ZrZnLi2Te2S2 (space group Fmm2, No. 42) by ML-r²SCAN, without spin-orbit coupling, over all directions → CBM effective mass 0.54 m_0
GaLaTe2 (space group R-3m, No. 166) by ML-r²SCAN+rVV10 → CBM effective mass 0.54 m_0
VTiAgO5 (space group P21/c, No. 14) by ML-r²SCAN+rVV10 → CBM effective mass 1.97 m_0
ZrRuSe (space group F-43m) by ML-DFT-r2SCAN → CBM effective mass 0.247 m_0
CrH2As3O10 (space group P21/c, No. 14) by ML-r²SCAN+U → CBM effective mass 0.66 m_0
C14H20CoMnN4O12 (space group P-1, No. 2) by ML-r²SCAN+rVV10 → CBM effective mass 9.9 m_0
Rb3InSe3 (space group C2/m) by ML-r²SCAN+rVV10 → CBM effective mass 0.31 m_0
B2TeS2 (space group Cmcm) by ML-r²SCAN+rVV10 → CBM effective mass 0.48 m_0
Zr5Si9Sn6S40 (space group R32) by ML-r²SCAN+rVV10 → CBM effective mass 1.02 m_0
Sc2OC4Br10 (space group P-1, No. 2) by ML-r²SCAN+rVV10 → CBM effective mass 8.6 m_0
TiI2Cl (space group Amm2) by ML-r²SCAN+U+rVV10 → CBM effective mass 6.7 m_0
ReCr2SrO6 (space group R-3, No. 148) by ML-r²SCAN+U → CBM effective mass 4.7 m_0
MnCu6Cl8 (space group Fm-3m, No. 225) by ML-r²SCAN+U → CBM effective mass 0.36 m_0
SbB7O12 (space group Immm, No. 71) by ML-DFT-r2SCAN → CBM effective mass 2.04 m_0
SrTi2Br6·5H2O (space group C2/c) by ML-r²SCAN+rVV10 → CBM effective mass 20.5 m_0
K3InTe3 (space group P213) by ML-r²SCAN+rVV10 → CBM effective mass 0.66 m_0